According to ML-DFT-HSE06, amorphous Sb91Y9 oxynitride with 35% N (remark: a learned potential made the glass) has a predicted electronic gap counting tail states of 2.59 eV.
At the ML-DFT-r2SCAN level, ZnMnIrMg$_3$Y$_3$ (P$\bar{6}$) shows a predicted electronic band gap of 0.00 eV.
According to ML-r2SCAN+D3, amorphous Si31Sb23Te32Se14 (remark: a learned potential made the glass) has a formation energy per atom of -0.01 eV per atom.
At the ML-DFT-r2SCAN level, a (10$\bar{1}$1)-oriented Ta$_3$Ti$_2$C$_4$O surface (R$\bar{3}$m) shows a vacuum work function of 3.84 eV.
According to ML-DFT-r2SCAN, a (11$\bar{2}$0)-oriented Ta$_2$LiO$_2$ surface (R$\bar{3}$m) has a vacuum work function of 3.60 eV.
According to ML-r2SCAN on a learned potential's paths, O migration by the vacancy mechanism in Cd2BiO2 (I4/mmm) (path: the easiest) has a barrier height for migration of 0.85 eV.
At the ML-r2SCAN+rVV10 with HSE06 band edges level, a CsCl(110) (Pm$\bar{3}$m)/MnTiO$_3$(01$\bar{1}$2) (R$\bar{3}$) heterostructure shows a VBO (CsCl − MnTiO$_3$) of -2.16 eV.
At the ML-DFT-r2SCAN level, Al$_3$Li$_2$CsSb$_2$Te$_2$Br$_2$ (P$\bar{4}$m2) shows an electronic contribution to the dielectric constant from r2SCAN of 5.46.